# ML estimates for known or invented materials (not first-principles results)

ML-DFT-r2SCAN run on Cs₆Ba₅U₈O₂₈ (Im3̄m) finished: μ_0M_s = 0.007 T